To the reader: each result here is what a machine-learned model estimates the named functional would give, not a calculation or measurement. Some random noise has been added.

The relaxed work of separation for C-terminated ζ-Fe2N-structured W₂C(110) coated with Sb(0001), with 3.3 hydrogen atoms per square nanometre at the boundary (remark: this method has passed no lab check, and failed one on pairs that react), according to estimated r²SCAN+rVV10, is 1.0 J/m2.
With exchange and correlation described by estimated DFT (r2SCAN), the segregation energy for substitutional tin on the Si site located at the Si(001)/Zr₅Ge₃ (Mn5Si3 type) boundary (remark: an idealized interface) is -0.5 eV.
The estimated DFT (r2SCAN) result for the dopant segregation energy (positive if the dopant prefers the semiconductor interior to every interface site) of interstitial lithium at the amorphous Sc₀.₈Y₀.₂O₁.₅/Si(001) interface (remark: an idealized interface; a learned potential made the glass) is -1.81 eV.
For the complex formed by a Mn atom occupying a Ti lattice site and a Ti interstitial (Mn(Ti)–Tiᵢ) in anatase TiO₂, the Eb for neutral defects (energy cost of separating the pair) expected from estimated hybrid DFT (HSE06) is 4.1 eV.
